According to ML-r²SCAN+rVV10, AgLuSe₂ (P2₁2₁2₁) has a direction-averaged phonon thermal conductivity of the isotopically pure crystal at 300 K from the Boltzmann transport equation with r2SCAN of 0.82 W m⁻¹ K⁻¹. At the ML-DFT (r2SCAN) level, Ag₂CdSe₄Sn (I4̄2m) (T/K = 300) shows a monoisotopic lattice thermal conductivity of 0.61 W m⁻¹ K⁻¹. According to ML-r²SCAN+rVV10, CsLaO₆Ti₂ (I4̄2d) (temperature: 300) has a direction-averaged phonon thermal conductivity of the isotopically pure crystal at 300 K from the Boltzmann transport equation with r2SCAN of 3.03 W m⁻¹ K⁻¹. At the ML-DFT (r2SCAN) level, BO₁₁PTaY₃ (Cmcm) (T/K = 300) shows a monoisotopic lattice thermal conductivity of 6.1 W m⁻¹ K⁻¹.